crystal & space group & method & electrical resistivity times electron MFP [×10⁻¹⁶ Ω m²] \\
\hline
Ta$_5$N$_3$ & P2$_1$ & ML-r2SCAN meta-GGA & 25.9 \\
SnMnZn$_{11}$ & C2/m & ML-r2SCAN meta-GGA & 20.9 \\